a-ZrO2/Ba3Ca interface, with 4.5 interfacial O atoms per nm² by ML-r2SCAN (remark: a learned potential made the glass) → work per unit area to separate the interface without relaxation 3.34 J/m2